Estimates for ideal, clean interfaces

estimated r²SCAN+rVV10 gives P-6m2 WN(10-10) on Pm-3m SrTiO3(100) (remark: this method failed a lab check: work of separation) a work of interfacial separation of 1.3 J m-2.
estimated r²SCAN+rVV10 predicts that C2/m Hf$_2$Te(001) on a P6/mmm HfB$_2$(10$\bar{1}$1) substrate has a work of interfacial separation of 1.9 J m-2.